Predictions of a model fitted to DFT for possibly hypothetical materials (not calculations).

- TbTaO4(110) slab in C2/m, monoclinic, from the bulk band edges: ML-HSE06 hybrid DFT (remark: 4f levels left out) ionization energy 7.40 eV
- AcGd3As9P3N24 in P4/m, (110) surface, from the bulk band edges: ML-HSE06 hybrid DFT ionization energy 5.64 eV
- Cs$_{2}$Se$_{2}$O$_{7}$ in P1, (011) surface plane, from the bulk band edges: ML-HSE06 hybrid DFT ionization energy 7.90 eV
- YCrO3 in Pnma, (001) surface, from the bulk band edges: ML-r²SCAN+U ionization energy 5.14 eV